{"formula": "Pbcn Mo2C(101) on Cmc21 Ag2GeS3(100)", "xc": "ML-r2SCAN+rVV10 with HSE06 band edges", "remark": "this method failed a lab check", "electron barrier [eV]": 0.69}
{"formula": "amorphous Si42Ge22Te36", "xc": "ML-r2SCAN+rVV10", "remark": "a learned potential made the glass", "Young's modulus [GPa]": 44.5}